cubic ordered Mg₀.₇₅Hg₀.₂₅S (P4̄3m), Fe replacing Mg (FeMg)
functional: ML-HSE06 hybrid DFT
remark: further charges may be stable
ε(1+/0) − Ev: 1.22 eV

orthorhombic LiNa₂PO₄ (Pmn2₁)
functional: an ML model of a calculation of effective masses (r2SCAN on HSE06's structure, without spin-orbit coupling)
⟨mh*⟩: 8.4 mₑ

triclinic C₁₃Na₁₁N₃O₂ (P1̄)
functional: ML-r2SCAN+rVV10
conduction-band effective mass: 1.43 mₑ

crystalline IrRu/Al₂O₃ stack, interfacial oxygen 4.5 nm⁻²
functional: ML-r2SCAN meta-GGA
remark: a learned potential made the glass
work of separation W_sep without relaxation: 1.44 J m-2